Estimates from a network trained on simulations for real and hypothetical materials:

Within ML-r²SCAN, the (10-17) surface of NiCo3C6Te6 in R-3 is found to have a work function Φ of 4.60 eV.

The (213̄2) surface plane of AcIr₃Al₂ in P6/mmm was studied in ML-r²SCAN, where its work function Φ equals 3.92 eV.